crystal & space group & system & method & remark & result \\
\hline
Mn3Si(30-31) & P63/mmc & - & ML-DFT-r2SCAN & - & surface energy σ 1.71 J m⁻² \\
In (101) on a B-terminated HfB2 (0001) substrate & - & - & ML-r2SCAN+rVV10 & this method failed a lab check & ideal work of separation (W_sep) 2.44 J m⁻² \\
cubic HfB12 (100)/tetragonal Nb3B2 (110) stack & - & - & ML-r2SCAN+rVV10 & this method failed a lab check & separation work 5.30 J m⁻² \\
amorphous ZrO2-Ta2O5 (molar ratio 71:29) & - & - & ML-r2SCAN+rVV10 & a learned potential made the glass & mass per unit volume 6.71 g/cm³ \\
cubic ZnSe (110)/monoclinic TaON (111) junction & - & - & ML-r2SCAN+rVV10 with HSE06 band edges & - & barrier height for holes going from ZnSe to TaON 1.43 eV \\
Fe5As4 & I4/m & neutral point defect V_{Fe}, at the Fe-rich extreme & ML-DFT-r2SCAN & - & E_form 0.46 eV \\
Ta4Cd2Ga9Te10As8 & C2/m & - & ML-r2SCANh & without LO-TO splitting & ω_max(Γ) 291 cm^-1 \\
Li8RhO6 & R-3 & - & ML-DFT-HSE06 & - & static k value 11.1 \\